Machine-learning estimates, not calculations

TaN(101̄1) (P6̄m2) grown on LiZnN(110) (F4̄3m); ML-predicted r2SCAN+rVV10 (remark: this method failed a lab check: work of separation); work of separation per unit area 3.47 J m-2
V₂GaC(101̄0) (P6₃/mmc) grown on Na(100) (Im3̄m); ML-predicted r2SCAN+rVV10; work of separation per unit area 0.9 J m-2
Pnma BaCO3(001) on P-3m1 MgCl2(0001); ML-predicted r2SCAN+rVV10; work of separation per unit area 0.23 J m-2
YN(100) (Fm3̄m) grown on LiBr(100) (Fm3̄m); ML-predicted r2SCAN+rVV10; work of separation per unit area 0.41 J m-2
I4/mmm MoSi2(110) on Fm-3m Al(111); ML-predicted r2SCAN+rVV10; work of separation per unit area 2.52 J m-2
YF₃(001) with a Zn(0001) overlayer; ML-predicted r2SCAN+rVV10 (remark: this method failed a lab check: a work of adhesion's change between two substrates); interface separation energy 0.42 J m-2
CuZn(110) on Li3PO4(010) (lithiophosphate structure); ML-predicted r2SCAN+rVV10 (remark: this method failed a lab check: a work of adhesion's change between two substrates); interface separation energy 0.58 J m-2
YSe(100) (Fm3̄m) grown on TaO₂(110) (P4₂/mnm); ML-predicted r2SCAN+rVV10; work of separation per unit area 1.52 J m-2
TaN(101̄0) (P6̄2m) grown on MnTiO₃(0001) (R3̄); ML-predicted r2SCAN+rVV10 (remark: this method failed a lab check: work of separation); work of separation per unit area 2.68 J m-2
CaAg(010) (Cmcm) grown on BAs(110) (F4̄3m); ML-predicted r2SCAN+rVV10 (remark: this method failed a lab check: work of separation); work of separation per unit area 1.5 J m-2
TbHg(110) (Pm3̄m) grown on Ta₅N₆(0001) (P6₃/mcm); ML-predicted r2SCAN+rVV10; work of separation per unit area 2.75 J m-2
MgO(100) (Fm3̄m) grown on BaS₃(001) (P4̄2₁m); ML-predicted r2SCAN+rVV10; work of separation per unit area 0.32 J m-2
NiMnSb(111) (F4̄3m) grown on Bi₂O₃(010) (P2₁/c); ML-predicted r2SCAN+rVV10 (remark: this method failed a lab check: work of separation); work of separation per unit area 1.59 J m-2
BaGeF₆(011̄2) (R3̄m) grown on C(100) (Fd3̄m); ML-predicted r2SCAN+rVV10; work of separation per unit area 0.74 J m-2
R-3m MgB9N(0001) on Pnma PbBr2(001); ML-predicted r2SCAN+rVV10; work of separation per unit area 0.53 J m-2
Cu₂O(111) (Pn3̄m) grown on 4H SiC(0001)A; ML-predicted r2SCAN+rVV10; work of separation per unit area 2.96 J m-2
Cmce CoGe2(110) on Fm-3m Co2MnGe(110); ML-predicted r2SCAN+rVV10; work of separation per unit area 3.19 J m-2
BaF₂(110) with a CuPd(110) overlayer; ML-predicted r2SCAN+rVV10 (remark: this method failed a lab check: a work of adhesion's change between two substrates); interface separation energy 0.49 J m-2
NbSe₂(0001) (P6₃/mmc) grown on TiS₂(0001) (P3̄m1); ML-predicted r2SCAN+rVV10 (remark: this method failed a lab check: work of separation); work of separation per unit area 0.37 J m-2
Mg(101̄1) (P6₃/mmc) grown on LaCuOSe(100) (P4/nmm); ML-predicted r2SCAN+rVV10 (remark: this method failed a lab check: work of separation); work of separation per unit area 0.99 J m-2
Cmcm SrSn(001) on P41212 TeO2(101); ML-predicted r2SCAN+rVV10 (remark: this method failed a lab check: work of separation); work of separation per unit area 1.36 J m-2
K(110) (Im3̄m) grown on MgB₄(100) (Pnma); ML-predicted r2SCAN+rVV10 (remark: this method failed a lab check: work of separation); work of separation per unit area 0.96 J m-2
Ti₄O₅(101) (I4/m) grown on La₂O₃(0001) (P3̄m1); ML-predicted r2SCAN+rVV10 (remark: this method failed a lab check: work of separation); work of separation per unit area 2.11 J m-2
HfSi(210) with a Sr(111) overlayer; ML-predicted r2SCAN+rVV10 (remark: this method has passed no lab check, and failed one on pairs that react); interface separation energy 1.6 J m-2